Rough figures, taken from calculations and perturbed at random.

For reference, the approximate r2SCAN (VASP, relaxed) segregation energy relative to the bulk for In for Si in plane 2 (site 4, with 2 Hf and 4 Si as neighbours) at a contact of amorphous Hf0.50Si0.50 on Si, sample 3 is -1.57 eV.
For Sb_Si at the a-Ti$_{0.50}$Si$_{0.50}$/Si contact (sample 10, plane 1, site 2, neighbours: 2 Ti, 2 Si), the segregation energy relative to the bulk expected from approximate r2SCAN (VASP, relaxed) is about -1.23 eV.
The short answer is that the approximate r2SCAN (VASP, relaxed, k points: 4) segregation energy relative to the bulk for As_Si at the a-Ti$_{0.50}$Si$_{0.50}$/Si contact (plane 2, site 1, 4 Si neighbours, sample 14) is about -0.42 eV.
The short answer is that the approximate HSE06+SOC segregation energy relative to the bulk for Sb for Ge in plane 4 (site 3, with 2 Ge and 2 Si as neighbours) at a contact of amorphous Ti0.50(Si,Ge)0.50 on Si0.5Ge0.5, sample 22 is about -0.62 eV.
Turning to P substituting for Si on the film side of the interface between Si and amorphous Ti$_{0.50}$Si$_{0.50}$ (sample 1, site 9, coordinated by 6 Ti and 3 Si), the approximate r2SCAN (VASP, relaxed) segregation energy relative to the bulk amounts to -0.57 eV.
Approximate HSE06 (Ansatz, unrelaxed, spin: True) segregation energy relative to the bulk for B_Si at the a-Ti$_{0.50}$Si$_{0.50}$/Si contact (plane 3, site 1, 4 Si neighbours, sample 5): about -1.27 eV.
Modelling Ga substituting for Si on the film side of the interface between Si and amorphous Ti$_{0.50}$Si$_{0.50}$ (sample 23, site 8, coordinated by 7 Ti and 2 Si) with approximate r2SCAN (VASP, relaxed), one finds that the segregation energy relative to the bulk is about -0.40 eV.
Checked the approximate HSE06+SOC segregation energy relative to the bulk for In for Si in plane 2 (site 4, with 4 Si as neighbours) at a contact of amorphous Mo0.33Si0.67 on Si, sample 2 and got about -1.30 eV.
The approximate HSE06+SOC result for the segregation energy relative to the bulk of a substitutional sulfur impurity at the a-Ti$_{0.33}$(Si,Ge)0.67-on-Si$_{0.5}$Ge$_{0.5}$ contact (sample 4, atomic plane 4, Si site 2, first shell of 3 Ge and 1 Si) is -0.6 eV.
Next is a-Ti$_{0.62}$(Si,Ge)0.38/Si$_{0.5}$Ge$_{0.5}$ contact sample #3 with Si-site In (plane 1, site #1, neighbors 3 × Ti, 2 × Ge, 1 × Si), where approximate r2SCAN (Ansatz, on VASP's structure, spin orbit: False) puts the segregation energy relative to the bulk at about -0.6 eV.
The segregation energy relative to the bulk for As_Si at the a-Pt$_{0.50}$Si$_{0.50}$/Si contact (sample 2, plane 1, site 1, neighbours: 2 Pt, 2 Si), according to approximate HSE06+SOC, is about -0.8 eV.
